# Values estimated by a neural network for materials that may not exist (not simulated directly)

At the ML-r2SCAN+rVV10 with HSE06 band edges level, Ir (001) on top of ZnAl2O4 (001) shows a ΦBn of 3.0 eV.